TiP2Se6 (Fdd2); ML-r2SCAN meta-GGA; largest harvesting figure 0.11 GPa
HgPSe2 (P-4m2, #115); ML-r²SCAN+rVV10 and r²SCAN; largest harvesting figure 1.51 GPa
HgMgTe2 (P-4m2); ML-r2SCAN meta-GGA; largest harvesting figure 0.21 GPa
TbTl7Cu8Pb14Se28S2 (I-42m, #121); ML-r²SCAN+U and PBEsol+U; largest harvesting figure 0.44 GPa